{"compound": "Pd", "space_group": "I4/mmm", "system": "Zr as a dilute alloying solute", "method": "ML-r²SCAN", "solution enthalpy referenced to the pure solute element [eV]": -3.72}
{"compound": "Co4NaAs12", "space_group": "P6/mmm", "method": "ML-r²SCAN", "free-carrier plasma frequency [eV]": 2.06}